Learned estimates of DFT results.

compound, space group, method, lowest plasmon energy ħω_pl [eV]
La₄Pt₂Rh, "C2/m, monoclinic", ML-r2SCAN meta-GGA, 10.8
Ni₅P₂Pd, "Immm, orthorhombic", ML-r2SCAN meta-GGA, 19.8
Ag₆PtScSi₁₀Sn₆, "P2/m, monoclinic", ML-r2SCAN meta-GGA, 14.8
Ga₂NbZn₆, "P6/mmm, hexagonal", ML-r2SCAN meta-GGA, 14.6
Al₄Ca₁₂Ni₃Sn₂Sr₄, "R3m, rhombohedral", ML-r2SCAN meta-GGA, 10.4
Al₄Au₃NaZr₂, "P4̄m2, tetragonal", ML-r2SCAN meta-GGA, 14.3
Fe₂Pd₂Si₂Zr, "R3̄m, rhombohedral", ML-r2SCAN+rVV10, 17.9
CaGaZn₂, "P4/mmm, tetragonal", ML-r2SCAN meta-GGA, 12.5